Surrogate-model predictions

compound & symmetry & system & theory & remark & result \\
\hline
zinc-blende GaAs & - & one Zr atom in place of a host Ga atom and Na at an interstitial site on neighbouring sites & ML-estimated HSE06 & shallow levels aren't counted & +2/0 ionization level above the VBM 1.22 eV \\
h-BN & P63/mmc & single Sc atom replacing B as a nearest neighbour of Be on the B sublattice & surrogate HSE06 & shallow levels aren't counted & ε(+1/0) above the valence band maximum 0.39 eV \\
4H-SiC & - & Te_Si-N_i complex & estimated HSE06 & shallow levels aren't counted & transition level above valence band (+1/-1) 2.68 eV \\
wurtzite AlN & P63mc & Fe_Al-Cr_i complex & ML-estimated HSE06 & shallow levels aren't counted & +3/+2 ionization level above the VBM 0.41 eV \\
β-Ga2O3 & - & molybdenum at a gallium site beside hafnium replacing a gallium atom & surrogate HSE06 & shallow levels aren't counted & transition level above valence band (+2/+1) 2.75 eV \\
β-Si3N4 & - & Ti on Si's site next to interstitial Na & estimated HSE06 & shallow levels aren't counted & 0/-1 thermodynamic level (from VBM) 4.58 eV \\
rutile SnO2 & P42/mnm & complex of one Cl atom in place of a host O atom and one Be atom in place of a host Sn atom at nearest-neighbour separation & ML-HSE06 & shallow levels aren't counted & transition level for 0/-1 relative to the VBM 1.25 eV \\
bulk 2H-MoS2 & - & substitutional S on the Mo site next to Re occupying one Mo site & ML-estimated HSE06 & shallow levels aren't counted & energy of the +1/0 transition above the valence band top 0.32 eV \\
monoclinic ZrO2 & P21/c & Sb_Zr substitution beside C at an O site & ML-predicted HSE06 & shallow levels aren't counted & +5/+3 thermodynamic level (from VBM) 2.37 eV \\
hexagonal La2O3 & P-3m1 & C on O's site next to interstitial Mn & ML-HSE06 & shallow levels aren't counted & location of ε(-1/-2) above the valence band edge 4.32 eV \\
α-quartz SiO2 & - & extra Be atom between lattice sites adjacent to the Cu_i defect & ML-HSE06 & shallow levels aren't counted & ε(+1/-1) − E_V 6.51 eV \\
polar orthorhombic HfO2 & - & nearest-neighbour pair of an extra Ni atom between lattice sites and the Lu-on-Hf substitution & ML-estimated HSE06 & shallow levels aren't counted & ε(+3/+2) referenced to the valence band edge 1.06 eV \\
zinc-blende ZnTe & - & nearest-neighbour pair of an interstitial Fe atom and one Zr atom in place of a host Zn atom & ML-HSE06 & shallow levels aren't counted & +3/+2 level, VBM-referenced 0.19 eV \\
rutile TiO2 & - & Ge on Ti's site next to a vacancy of O & surrogate HSE06 & shallow levels aren't counted & +2/+1 ionization level above the VBM 3.09 eV \\
bulk 2H-WSe2 & - & silver at a tungsten site next to chlorine substituting for selenium & surrogate HSE06 & shallow levels aren't counted & thermodynamic 0/-1 level above the valence band 0.56 eV \\
cubic In2O3 & - & N on the O sublattice and an extra Cl atom between lattice sites side by side & ML-predicted HSE06 & shallow levels aren't counted & transition level above valence band (+2/0) 1.35 eV \\
α-Al2O3 & - & complex of substitutional C on the Al sublattice and a Se_O substitution & surrogate HSE06 & shallow levels aren't counted & location of ε(-3/-4) above the valence band edge 7.32 eV \\
germanium & - & nearest-neighbor pair of a Mn atom at an interstitial site and Ga replacing a Ge atom & ML-estimated HSE06 & shallow levels aren't counted & transition level above valence band (+1/0) 0.55 eV \\
alpha-quartz GeO2 & P3121 & complex of Al substituting for Ge and an As_Ge substitution & ML-estimated HSE06 & shallow levels aren't counted & 0/-2 thermodynamic level (from VBM) 5.17 eV \\
diamond (C) & - & C interstitial in the first coordination shell of one Te atom in place of a host C atom & surrogate HSE06 & shallow levels aren't counted & transition level above valence band (+2/+1) 0.93 eV \\
InGaZnO4 & P2/m & As_Ga-N_i complex, an ordered alloy & estimated HSE06 & shallow levels aren't counted & transition level above valence band (+2/+1) 1.14 eV \\
Hf0.5Zr0.5O2 in hafnia's polar orthorhombic form, with Hf and Zr in alternate (001) planes & - & complex of the Ta_Hf substitutional defect and interstitial Co at nearest-neighbour separation & estimated HSE06 & shallow levels aren't counted & -1/-2 ionization level above the VBM 5.03 eV \\
CaF2 & Fm-3m & vacancy left by a missing Ca atom next to the Cu_i defect & estimated HSE06 & shallow levels aren't counted & position of the +1/0 level above the VBM 1.73 eV \\
hafnon (HfSiO4) & - & Hf vacancy next to one Ta atom in place of a host Hf atom & surrogate HSE06 & shallow levels aren't counted & -3/-4 thermodynamic level (from VBM) 6.11 eV \\